Please note that all values here are machine-learned estimates of the indicated method's results, not actual calculations or measurements. Some random noise has been added.

The relaxed separation work (lower of the values for leaving the impurity on the film or on the substrate) obtained with ML-r2SCAN for the Ag(111)/W5Si3-type Mo5Si3(101) stack with Zr at a coverage of 0.60 ML between the layers (remark: not checked against measurements) is 2.4 J/m2.
For reference, the ML-r2SCAN relaxed work of separation (impurity left on the energetically preferred surface) for an overlayer of Au(001) on C-ended tungsten carbide-type WC(0001) with 1/3 ML of O at the buried interface (remark: not checked against measurements) is 1.29 J/m².
Evaluating the work of separation (relaxed separated slabs minus the joined interface, per unit area, with the impurity on its preferred side) for the Ir(111)/Ru-ended RuSi(111) (caesium chloride structure) junction incorporating 4.6 atoms of S per square nanometre (remark: this method has passed no lab check, and failed one on pairs that react) with ML-r2SCAN+rVV10 gives about 2.04 J/m².
When the TiN(001)/CrB-type VB(111) interface after the addition of N at a coverage of 0.54 ML (remark: not checked against measurements) is treated with ML-r2SCAN, the interfacial work of separation (both surfaces relaxed, impurity retained by the one that binds it more strongly) is 0.3 J/m2.
The ML-r2SCAN prediction for the separation energy per unit area (after relaxation, impurity kept on the side that minimizes the energy) of wurtzite-type GaN(10-10) covered first with 7.0 atoms/nm² of B and then with Sn(100) (remark: not checked against measurements) is 1.0 J/m2.
The value we adopt for the ML-r2SCAN+rVV10 relaxed separation energy per unit area of the Ca(111)/C-ended WC(0001) (tungsten carbide structure) stack with 9.5e14 B atoms per square centimetre between the layers (remark: this method has passed no lab check, and failed one on pairs that react) is 2.5 J/m2.
Within the ML-r2SCAN+rVV10 approximation, the interfacial work of separation (both surfaces relaxed, impurity retained by the one that binds it more strongly) for Pb(001) bonded to Si-ended A15-type Mo3Si(110) with an amount of F equivalent to 0.56 ML in between (remark: this method has passed no lab check, and failed one on pairs that react) takes the value 0.8 J/m2.
In the ML-r2SCAN description of the Rh(111)-on-LiTaO3(10-10) (lithium niobate structure) interface carrying a sheet density of 2.8e14 F atoms per cm² (remark: not checked against measurements), the impurity-modified work of separation is 0.91 J/m2.
[ML-r2SCAN] The work of separation for Zn(0001) on Al2O3(0001) (corundum structure) with 8.9e14 atoms/cm² of Cl between them (remark: not checked against measurements) is 0.6 J/m².
The ML-r2SCAN data give the work of separation for NiAl(110) on CrB-type TaB(111) with an amount of O equivalent to 0.55 ML trapped beneath the film (remark: not checked against measurements) as 1.19 J/m².
System: the TiAl(101)/delafossite-type PtCoO2(01-12) stack with 2.2e14 N atoms per square centimetre between the layers (remark: not checked against measurements); functional: ML-r2SCAN; work of separation after relaxation: 3.0 J/m2.
For reference, the ML-r2SCAN+rVV10 film-substrate work of separation (including relaxation, with the impurity remaining on the surface where it is more stable) for a film of Ag(111) on IrO2(100) (rutile structure) with S at 1/2 monolayer coverage at the interface (remark: this method has passed no lab check, and failed one on pairs that react) is about 1.4 J/m2.
The ML-r2SCAN data give the impurity-modified work of separation for the W(110)/tetragonal zirconia-type ZrO2(101) stack with H impurities at 7.3e14 cm⁻² between the layers (remark: not checked against measurements) as 0.9 J/m².
